Rough figures, taken from calculations and perturbed at random.

Note on hexagonal MoTe2 (0001)/PbSe (100): ideal work of separation with approximate r2SCAN+rVV10 is about 0.13 J/m2.
Approximate r2SCAN+rVV10 | P-3m1 NiTe2(0001) on Ibam SiS2(110) (remark: this method failed a lab check: work of separation) | ideal work of separation | about 0.27 J/m2
Approximate r2SCAN+rVV10 ideal work of separation for Sr2Ru3O10 (110)/NaI (100) (remark: this method failed a lab check: work of separation): about 0.5 J/m2.
The approximate r2SCAN+rVV10 prediction for the ideal work of separation of NiB (010)/MgF2 (100) (remark: this method failed a lab check: work of separation) is about 1.1 J/m2.
The value we adopt for the approximate r2SCAN+rVV10 ideal work of separation of AgMg (110) on top of RhSi (001) is 2.1 J/m2.
Our approximate r2SCAN+rVV10 estimate of the ideal work of separation for NiAl (110) on top of B-terminated NbB2 (0001) is about 3.8 J/m2.
The approximate r2SCAN+rVV10 functional places the ideal work of separation for Ba3P2O8 (0001)/trigonal GeO2 (10-10) at 0.8 J/m2.
For the ideal work of separation of monoclinic HfO2 (11-1)/HgCdTe2 (001) [zincblende (100)], approximate r2SCAN+rVV10 yields about 0.90 J/m2.
For hexagonal La (0001)/PrPt2 (111), the approximate r2SCAN+rVV10 ideal work of separation is 2.98 J/m2.
The ideal work of separation obtained with approximate r2SCAN+rVV10 for TbHg (100)/ZnIn2Se4 (100) (remark: this method failed a lab check: work of separation) is about 2.4 J/m2.
System: GaP (111)B/hexagonal ZnS (0001)A [4H polytype]; functional: approximate r2SCAN+rVV10; ideal work of separation: about 2.25 J/m2.
